Estimates for ideal, clean interfaces

{"compound": "TiSi-terminated Ti5Si3(10−11)–Sr(001) interface", "method": "ML-estimated r2SCAN+rVV10", "remark": "this method has passed no lab check, and failed one on pairs that react", "ideal work of separation [J/m^2]": 1.75}
{"compound": "CuAl2(101)/NiSb(10-10) interface", "method": "ML-estimated r2SCAN+rVV10", "ideal work of separation [J/m^2]": 1.74}
{"compound": "TaS2(0001)/SrHg(100) interface", "method": "ML-estimated r2SCAN+rVV10", "ideal work of separation [J/m^2]": 2.41}
{"compound": "Hf-terminated SrHfO3(010)–Li(110) interface", "method": "ML-estimated r2SCAN+rVV10", "remark": "this method failed a lab check: a work of adhesion's change between two substrates", "ideal work of separation [J/m^2]": 1.14}
{"compound": "P6222 TaGe2(10-10) on R32 Ni3S2(10-11)", "method": "ML-estimated r2SCAN+rVV10", "ideal work of separation [J/m^2]": 2.24}
{"compound": "I4/mcm CoSn2(101) on Pm-3m TmMg(110)", "method": "ML-estimated r2SCAN+rVV10", "ideal work of separation [J/m^2]": 2.4}
{"compound": "YbIn(110)/Rh(110) interface", "method": "ML-estimated r2SCAN+rVV10", "ideal work of separation [J/m^2]": 3.93}
{"compound": "DyCl3(010)/SrCuAs(10-12) interface", "method": "ML-estimated r2SCAN+rVV10", "ideal work of separation [J/m^2]": 0.65}
{"compound": "HfGe2(010)/VNi3(112) interface", "method": "ML-estimated r2SCAN+rVV10", "ideal work of separation [J/m^2]": 3.81}
{"compound": "BaZnOS(010)/Sr3Sn2O7(100) interface", "method": "ML-estimated r2SCAN+rVV10", "ideal work of separation [J/m^2]": 0.45}
{"compound": "Zr3O(0001)/Ba2SnO4(001) interface", "method": "ML-estimated r2SCAN+rVV10", "remark": "this method failed a lab check: work of separation", "ideal work of separation [J/m^2]": 1.23}
{"compound": "Immm V3B4(001) on Cmcm ZrSi2(021)", "method": "ML-estimated r2SCAN+rVV10", "ideal work of separation [J/m^2]": 4.1}
{"compound": "TiSb2(112)/ThO2(110) interface", "method": "ML-estimated r2SCAN+rVV10", "remark": "this method failed a lab check: work of separation", "ideal work of separation [J/m^2]": 1.09}
{"compound": "Fm-3m ZrC(100) on I4/mmm Gd2BiO2(103)", "method": "ML-estimated r2SCAN+rVV10", "ideal work of separation [J/m^2]": 1.57}
{"compound": "MgO(001)–CuZn(110) interface", "method": "ML-estimated r2SCAN+rVV10", "remark": "this method failed a lab check: a work of adhesion's change between two substrates", "ideal work of separation [J/m^2]": 0.64}
{"compound": "Fe(110)/YPd3(111) interface", "method": "ML-estimated r2SCAN+rVV10", "ideal work of separation [J/m^2]": 3.39}